About these data: all values are estimated by a machine-learned model of the named method and are neither calculated nor measured. Some random noise has been added.

The ML-estimated HSE06 number for the binding energy (separated minus paired, all defects neutral) of an interstitial Zn atom with the Ru-on-Ga substitution as its nearest neighbour in InGaAs2 is about 0.89 eV.
Entry for the nearest-neighbour pair of the N_i defect and the Zr_C substitutional defect in C (Fd-3m): ML-estimated HSE06 binding energy (energy released when two neutral defects form a neutral pair) = 2.0 eV.
The predicted binding energy (drop in energy from two distant neutral defects to one neutral pair) for Ni occupying one Zn site and a single Ti interstitial on neighbouring sites in ZnO (P63mc), using ML-estimated HSE06, is about 3.6 eV.
The binding energy (cost of moving the two defects far apart, all species neutral) for Sb on the O sublattice paired with C substituting for O at nearest-neighbour distance in bixbyite In2O3, according to ML-estimated HSE06, is about 1.6 eV.
The predicted association energy (energy released on pairing, with all species neutral) for a single Au atom replacing Si with Cl on the O sublattice as its nearest neighbour in hafnon, HfSiO4, using ML-estimated HSE06, is 6.5 eV.
The binding energy (drop in energy from two distant neutral defects to one neutral pair) obtained with ML-estimated HSE06 for the nearest-neighbour configuration of interstitial O and Zr on the In sublattice in crystalline InGaZnO4, with Ga and Zn ordered in rows is about 1.8 eV.
